At the ML-r²SCAN level, orthorhombic Gd₂Hf₂O₇ (Pmm2) shows a shear modulus G of 84 GPa. At the ML-r2SCAN+U level, the (31-1) surface of CrSi2O5 (C2/m) shows an E_surf of 0.6 J/m2. At the ML-r²SCAN level, orthorhombic LaMgCa₄ (Cmmm) shows an estimated bandgap of 0.0 eV. At the ML-r2SCAN, quasi-harmonic to first order level, monoclinic Y₄AuPSe₂ (P2/m) shows a mean linear thermal expansion coefficient at 300 K from r2SCAN of 11 ppm/K. At the ML-r2SCAN+rVV10 level, K2Cu2NpSe4 (C2/m) shows a ΔEf of -1.2 eV per atom. According to ML-r²SCAN, monoclinic AcCuIO₆ (C2) has a bulk modulus K of 110 GPa. At the ML-r2SCAN+rVV10 level, V2Si10TeH18Se (C2/c) shows a valence-band hole effective mass of 8 mₑ. According to ML-r2SCAN+rVV10, the (100) surface of NiPtTe4 (P2/m) has a vacuum work function of 4.9 eV. According to ML-r2SCAN+U, monoclinic Zn₂WO₄ (C2/c) has a static εr of 21. At the ML-HSE level, a La atom occupying a Ba lattice site in cubic BaF₂ (Fm3̄m) (remark: further charges may be stable) shows a (0/+1) CTL above the VBM of 8.1 eV. According to ML-r²SCAN, monoclinic Ca₂SFeO₆ (P2₁/c) (at 300 K) has a lattice thermal conductivity κ_pure of isotopically pure material of 4 W m-1 K-1. According to ML-r2SCAN+rVV10, NiGa2Sb3 (Pm) has a Drude plasma frequency of 4.2 eV. At the ML-r2SCAN+U level, the (112) surface of AmPO4 (Cmcm) shows a VBM depth below vacuum of 6.1 eV. According to ML-r²SCAN, a (210)-oriented tetragonal Ag₃TaO₄ surface (P4₁22) has an E_surf of 0.7 J/m2. At the ML-DD-RSH-CAM with spin-orbit coupling level, monoclinic Sc₄Te₃OBr₄ (P2/c) shows an estimated bandgap of 1.8 eV. At the ML-r2SCAN+D3 level, a-Ge₄₂Si₁₆Te₃₁S₁₁ (at.%) (remark: a learned potential made the glass) shows an estimated band gap excluding tail states of 1.2 eV. According to ML-r2SCAN with HSE06's shift, amorphous Si35Te58Se7 (remark: a learned potential made the glass; this method failed a lab check) has an estimated Tauc band gap of 1.3 eV. According to ML-r²SCAN, a-(TiO₂)₀.₅₃(HfO₂)₀.₄₇ (remark: a learned potential made the glass) has a total dielectric constant (electronic + ionic) of 24. According to ML-r2SCAN+rVV10, a-(SnO₂)₀.₆₄₁(WO₃)₀.₂₇₂(Ga₂O₃)₀.₀₈₇ (remark: a learned potential made the glass) has an E of 96 GPa. At the ML-r2SCAN+rVV10 level, the hexagonal Pd₂Si(112̄1)/orthorhombic SrZrO₃(001) interface (remark: this method failed a lab check) shows an ideal work of separation of 1.4 J/m2. According to ML-r2SCAN and r2SCAN+rVV10, CdBeO2 (Pmn21) has a static εr of 11. According to ML-r2SCAN+rVV10, the Pt(001)/TiC(001) (rock salt type) interface (remark: this method failed a lab check) has an ideal work of separation of 3.6 J/m2. At the ML-r2SCAN+rVV10 with HSE06 band edges level, C2/m CuAl(10-1) on P21/c HfO2(11-1) (remark: this method failed a lab check) shows an Ec − EF at the interface of 1.2 eV. At the ML-r²SCAN level, a dilute Ga dopant in hexagonal Al (P6₃/mmc) shows a heat of solution ΔH_sol from the pure element of 0.4 eV. At the ML-r²SCAN level, Y3Mg4Al (Immm) shows a shear modulus G of 30 GPa. According to ML-HSE, Ta2Ba3S8 (Pbam) has an estimated bandgap of 1.6 eV. According to ML-r2SCAN+U, a (120)-oriented orthorhombic FeF₄ surface (Fdd2) has a VBM depth below vacuum of 9.6 eV. At the ML-r²SCAN level, triclinic La₂Al₁₃Zn₄Pd₁₅ (P1) shows a ΔEf of -0.8 eV per atom. At the ML-r²SCAN level, Ce5Sc5Sb2Se10 (Cm) shows an estimated bandgap of 0.0 eV. According to ML-r2SCAN with HSE06 band edges, a Si-on-Zn antisite defect in stannite Ag₂ZnSiS₄ (remark: further charges may be stable) has a (−1/0) CTL above the VBM of 2.2 eV. According to ML-r2SCAN+rVV10, the cubic ZnSe(110)/tetragonal TaMoN(001) interface (remark: this method failed a lab check) has an ideal work of separation of 0.8 J/m2. According to ML-r2SCAN+rVV10, monoclinic Rb₂MgNp₂S₆ (C2/m) has a valence-band hole effective mass of 16 mₑ.